Estimated by a model fitted to DFT

* monoclinic HfO2, In on Hf's site next to interstitial O: ML-predicted HSE06 association energy for In_Hf(0) + O_i(+2) → In_Hf–O_i(+2) 0.7 eV
* monoclinic ZrO2, B_Zr substitutional defect next to the Be_Zr substitutional defect: estimated HSE06 complex binding energy, B_Zr(-1) + Be_Zr(0) → B_Zr–Be_Zr(-1) 1.12 eV
* wurtzite GaN, complex of Mo replacing a Ga atom and a Na interstitial: ML-HSE06 binding energy (positive if they attract) (Mo_Ga(0) + Na_i(+1) → Mo_Ga–Na_i(+1)) 0.26 eV
* alpha-quartz SiO2 (P3221), N on O's site next to interstitial Cu: estimated HSE06 binding energy (positive if they attract) (N_O(0) + Cu_i(+2) → N_O–Cu_i(+2)) 0.68 eV
* sapphire (Al2O3), germanium in place of one aluminum atom paired with antimony on the aluminum site: ML-estimated HSE06 binding energy (positive if they attract) (Ge_Al(+1) + Sb_Al(0) → Ge_Al–Sb_Al(+1)) 0.25 eV
* 4H-SiC, first-neighbour pair formed by Se substituting for C and As occupying one Si site: estimated HSE06 binding energy of the neutral pair 0.8 eV
* wurtzite AlN, interstitial Cl and C substituting for N on neighbouring sites: ML-predicted HSE06 binding energy (Fermi level at the conduction band's bottom) -0.16 eV